{"compound": "FYFeIr3ZnSn", "space_group": "P4/nmm", "system": "(001) surface", "method": "ML-GGA-PBEsol", "surface energy [J/m²]": 0.6}
{"compound": "SrSn2N2", "space_group": "P42mc", "system": "(101) surface", "method": "ML-r2SCAN+rVV10", "surface energy [J/m²]": 0.9}
{"compound": "La4Re2Au", "space_group": "Cmcm", "system": "(001) surface", "method": "ML-r²SCAN", "surface energy [J/m²]": 0.7}
{"compound": "InCd2Bi", "space_group": "Pmmn", "system": "(102) surface", "method": "ML-RPBE", "surface energy [J/m²]": 0.2}
{"compound": "Cs2AuH2(10-14) surface", "space_group": "R-3m", "method": "ML-r2SCAN+rVV10", "surface energy [J/m²]": 0.2}
{"compound": "AgPt2Ga2(20-1) surface", "space_group": "P2_1/m", "method": "ML-r²SCAN", "surface energy [J/m²]": 1.1}
{"compound": "SrLaPt4", "space_group": "F-43m", "system": "(211) surface", "method": "ML-r²SCAN", "surface energy [J/m²]": 1.3}
{"compound": "HfS3", "space_group": "P-1", "system": "(1-20) surface", "method": "ML-r2SCAN+rVV10", "surface energy [J/m²]": 0.4}
{"compound": "Mn6Y2S9", "space_group": "P-31m", "system": "(2-1-12) surface", "method": "ML-r²SCAN", "surface energy [J/m²]": 0.5}
{"compound": "C14H10ClNO3S(010) surface", "space_group": "P-1", "method": "ML-r2SCAN+rVV10", "surface energy [J/m²]": 0.1}
{"compound": "Co3Ni3Cu(11-26) surface", "space_group": "R-3m", "method": "ML-r²SCAN", "surface energy [J/m²]": 2.3}
{"compound": "NaSnH3(100) surface", "space_group": "Pnma", "method": "ML-r2SCAN+rVV10", "surface energy [J/m²]": 0.2}